Estimates for ideal, clean interfaces

Immm Ti₃B₄(001) on top of Fm3̄m Au(111)
functional: ML-r²SCAN+rVV10
interfacial work of separation: 3.2 J m-2

Cmcm YGe(010) on top of R3̄ NiTiO₃(0001)
functional: ML-r²SCAN+rVV10
remark: this method failed a lab check: work of separation
interfacial work of separation: 2.47 J m-2

Pm3̄n Nb₃Pt(111) on top of P3̄m1 La₂O₂S(0001)
functional: ML-r²SCAN+rVV10
remark: this method failed a lab check: work of separation
interfacial work of separation: 2.65 J m-2

Pnma Ni₂Si(100) on top of Pm3̄m FeNi₃(110)
functional: ML-r²SCAN+rVV10
interfacial work of separation: 4.68 J m-2